Estimates, from a fitted model

Columns: ML-estimated fundamental gap [electron-volts]; ML-estimated highest phonon frequency [cm-1]
Rb₂KNdCl₆ | 6.19 266
BeCl₁.₇F₀.₃ [Ibam, No. 72] | 8.29 803
LaYSeS₂O₄ | 3.23 815
Hg₃Se₀.₁S₁.₉F₂ | 2.64 426
Cs₃La₂Cl₉ | 6.91 231
In₀.₉₉Al₀.₀₁PS₄ | 3.29 558
Rb₃(Na₄Se₃)₂ | 2.64 182
Hg₇.₅As₄I₀.₁Cl₅.₉ | 1.80 289
Na₃Ta₃(BO₆)₂ | 4.28 1303
GeIn₄Se₇ | 1.70 260
H₂SrBaP₂O₈ | 7.67 1956
RbAlMo₂O₈ | 4.13 1006
Rb₀.₁Cs₀.₉GeB₃O₇ | 5.70 1417
Bi₀.₄₆Sb₁.₅₄Se₂.₈₅S₀.₁₅ | 1.00 243
Mn₄.₉₅Fe₀.₀₅O₈ | 1.49 708
EuNi₃Sc₄O₁₂ | 1.65 692
KSe | 1.70 248
Ba2AsSbS5 | 1.95 400
KLuS₁.₉₆Se₀.₀₄ | 3.96 282
LiCuSn2Se5 | 1.05 347
K₂Ga₃CuS₆ | 2.44 411
TlSbNb₂S₇ | 1.36 440
Ta₀.₅Hf₀.₃N₀.₅O₁.₇ | 2.81 1039
CsSbHf₂S₆ | 1.89 391
Cs4BeAs4Pd2Se13 | 1.35 445
CsPbBr₁.₇Cl₁.₃ [Pnma, No. 62] | 2.58 171
P₂Se₂.₉₁Te₀.₀₉ [P2₁/c, No. 14] | 2.25 457
H₆CIrNCl₃ | 3.08 2948
DyNCl [P4/nmm, No. 129] | 2.99 782
Ag₅P(Se₂F)₂ | 1.99 517
K₂GeP₂ | 1.75 415
Cr1.6Mo0.4O3 | 2.28 693